Approximate values: calculated results with some random noise added.

Property: CBO (film relative to the substrate); system: tetragonal Sr₂TiO₄ (110) with a SiO₂ (110) (I4̄2d) overlayer; approximate r²SCAN+rVV10 with HSE06 band edges value: 2.3 eV.
Based on approximate r²SCAN+rVV10 with HSE06 band edges, the CBO (film relative to the substrate) for tetragonal Sr₄P₂O (001) with an orthorhombic InBr (110) overlayer is estimated at about -1.6 eV.
Using approximate r²SCAN+rVV10 with HSE06 band edges, we find that the CBO (film relative to the substrate) for SiO₂ (110) (I4̄2d) with a hexagonal YCuO₂ (101̄0) overlayer is -0.9 eV.
We report the approximate r²SCAN+rVV10 with HSE06 band edges CBO (film relative to the substrate) for P-4m2 InGaP2(112) [zincblende (110)] on Fd-3m ZnGa2O4(110) as about 0.43 eV.
Here the CBO (film relative to the substrate) for orthorhombic Ca₃SiO (001) with a cubic GaN (110) overlayer is given by approximate r²SCAN+rVV10 with HSE06 band edges as -0.38 eV.
Question: For orthorhombic LaInO₃ (100) with a cubic AgI (110) overlayer, what is the CBO (film relative to the substrate) in approximate r²SCAN+rVV10 with HSE06 band edges? Answer: -0.95 eV.
What does approximate r²SCAN+rVV10 with HSE06 band edges give for the CBO (film relative to the substrate) of F-43m SiGe(110) on F-43m CdSe(110)? about 0.74 eV.
Question: For orthorhombic BeSiN₂ (100) with an orthorhombic LaBO₃ (011) overlayer, what is the CBO (film relative to the substrate) in approximate r²SCAN+rVV10 with HSE06 band edges? Answer: about -0.75 eV.
The CBO (film relative to the substrate) for orthorhombic TlF (001) with a rhombohedral NaRhO₂ (0001) overlayer, according to approximate r²SCAN+rVV10 with HSE06 band edges, is about 0.89 eV.
What does approximate r²SCAN+rVV10 with HSE06 band edges give for the CBO (film relative to the substrate) of P31c Si3N4(10-10) on P63mc AlN(11-20)? about 1.33 eV.
The approximate r²SCAN+rVV10 with HSE06 band edges result for the CBO (film relative to the substrate) of C2/m MnPS3(001) on P63/m Si3N4(10-10) is -2.96 eV.
With the approximate r²SCAN+rVV10 with HSE06 band edges functional, the CBO (film relative to the substrate) for Pmc21 AlInN2(010) [wurtzite (10-10)] on Pnma Li3PO4(101) works out to about -3.43 eV.
Approximate r²SCAN+rVV10 with HSE06 band edges CBO (film relative to the substrate) for tetragonal BaSrTi₂O₆ (100) [perovskite (110)] with a cubic Gd₂O₃ (110) overlayer (remark: 4f levels left out): 2.2 eV.
For cubic ZnAl₂S₄ (111) with a rhombohedral Bi₂Se₃ (0001) overlayer, we find the approximate r²SCAN+rVV10 with HSE06 band edges CBO (film relative to the substrate) to be about -3.38 eV.
System: Pna21 MgSiN2(100) on I41/a SrAu2O4(100); functional: approximate r²SCAN+rVV10 with HSE06 band edges; CBO (film relative to the substrate): 3.7 eV.
The approximate r²SCAN+rVV10 with HSE06 band edges functional places the CBO (film relative to the substrate) for orthorhombic ZrO₂ (110) with a cubic CdSe (110) overlayer at about -2.08 eV.
